According to ML-r²SCAN+rVV10, tetragonal SrO$_{2}$(001) with a cubic BeSe(110) overlayer has a shortest film–substrate distance of 2.23 angstrom. According to ML-r²SCAN+rVV10, hexagonal Li$_{3}$P(10$\bar{1}$0) with a cubic ThTe(110) overlayer has a shortest film–substrate distance of 2.69 angstrom. At the ML-r²SCAN+rVV10 level, rhombohedral Sr$_{3}$P$_{2}$O$_{8}$(01$\bar{1}$2) with an orthorhombic Ag$_{2}$BaSnS$_{4}$(100) overlayer, fit 2 shows a shortest film–substrate distance of 2.41 angstrom. According to ML-r²SCAN+rVV10, tetragonal HfGeO$_{4}$(001) with an orthorhombic Cu$_{2}$GeTe$_{3}$(101) overlayer has a shortest film–substrate distance of 2.10 angstrom. At the ML-r²SCAN+rVV10 level, orthorhombic Si$_{2}$N$_{2}$O(100) with a cubic Cu(111) overlayer shows a shortest film–substrate distance of 1.94 angstrom. According to ML-r²SCAN+rVV10, W(110) (Im$\bar{3}$m) with a monoclinic MgWO$_{4}$(110) overlayer has a shortest film–substrate distance of 2.01 angstrom. At the ML-r²SCAN+rVV10 level, rhombohedral NaScO$_{2}$(10$\bar{1}$4) with a cubic Ni(100) overlayer shows a shortest film–substrate distance of 2.04 angstrom. At the ML-r²SCAN+rVV10 level, Cmcm Sr3Sn2O7(100) on C2/c Y2MoO6(100) shows a shortest film–substrate distance of 2.20 angstrom. According to ML-r²SCAN+rVV10, Fm-3m Pt(111) on P4/mmm CoPt(101) has a shortest film–substrate distance of 2.61 angstrom. According to ML-r²SCAN+rVV10, tetragonal ScVO$_{4}$(100) with a rhombohedral ZrCl$_{2}$(0001) overlayer has a shortest film–substrate distance of 3.04 angstrom. According to ML-r²SCAN+rVV10, C2/m TaAs2(20-1) on R-3m MgAl2Se4(0001) has a shortest film–substrate distance of 3.43 angstrom. At the ML-r²SCAN+rVV10 level, SnSe(010) (Cmcm) with a tetragonal ZrO$_{2}$(100) overlayer shows a shortest film–substrate distance of 2.32 angstrom. According to ML-r²SCAN+rVV10, SiO$_{2}$(100) (P4$_{1}$2$_{1}$2) with a tetragonal MnIr(110) overlayer has a shortest film–substrate distance of 1.89 angstrom. At the ML-r²SCAN+rVV10 level, tetragonal HfO$_{2}$(100) with a cubic PrPt$_{2}$(100) overlayer, fit 2 shows a shortest film–substrate distance of 2.31 angstrom. According to ML-r²SCAN+rVV10, orthorhombic ZrGeTe$_{4}$(010) with a cubic NiMnSb(111) overlayer has a shortest film–substrate distance of 2.52 angstrom. According to ML-r²SCAN+rVV10, rhombohedral CaSnO$_{3}$(0001) with a monoclinic Ta$_{2}$O$_{5}$(100) overlayer has a shortest film–substrate distance of 2.15 angstrom. At the ML-r²SCAN+rVV10 level, cubic BaTe(100) with a cubic La$_{2}$Zr$_{2}$O$_{7}$(110) overlayer shows a shortest film–substrate distance of 2.57 angstrom. At the ML-r²SCAN+rVV10 level, tetragonal SrWO$_{4}$(101) with an orthorhombic LaYO$_{3}$(100) overlayer shows a shortest film–substrate distance of 2.33 angstrom. At the ML-r²SCAN+rVV10 level, orthorhombic GeSe(100) with a cubic InP(110) overlayer shows a shortest film–substrate distance of 2.56 angstrom. According to ML-r²SCAN+rVV10, Pnma ZrPtGe(100) on P21/c Ca3WO6(001) has a shortest film–substrate distance of 2.02 angstrom. At the ML-r²SCAN+rVV10 level, Fm-3m BaF2(111) on P3121 Se(10-10) shows a shortest film–substrate distance of 2.91 angstrom. At the ML-r²SCAN+rVV10 level, cubic Cr$_{3}$Si(110) with a tetragonal In(101) overlayer shows a shortest film–substrate distance of 2.68 angstrom. According to ML-r²SCAN+rVV10, cubic PbS(100) with a tetragonal Na$_{2}$HgO$_{2}$(001) overlayer has a shortest film–substrate distance of 2.59 angstrom. According to ML-r²SCAN+rVV10, rhombohedral La$_{2}$GeI$_{2}$(0001) with an orthorhombic YGe$_{3}$(010) overlayer has a shortest film–substrate distance of 3.13 angstrom.